AlBe₂CuS₄ (Pmn2₁) by ML-r²SCAN+rVV10 (remark: without LO-TO splitting) -> ω_max(Γ) 594 cm-1
glassy Si–Lu–B–O–N (20.9 at.% Si, 14.9 at.% Lu, 1.5 at.% B, 55.2 at.% O and 7.5 at.% N) by ML-r²SCAN+rVV10 (remark: a learned potential made the glass) -> ΔEf -3.01 eV per atom